Estimates, from a fitted model

Columns: ML-estimated point of fusion [K]; ML-estimated bulk modulus [GPa]
K<sub>3</sub>ClO = 930 23.1
Fe<sub>2</sub>KB<sub>3</sub>O<sub>7</sub> = 1307 73
CdEuSiS<sub>4</sub> = 1343 46.4
LuOs₄P₁₂ = 1826 198
Sr<sub>4</sub>As<sub>6</sub>O<sub>19</sub> = 1469 94
BaK2Ca(PO4)2 = 1602 63
EuMn = 1089 27.9
WS<sub>4</sub> = 824 18.3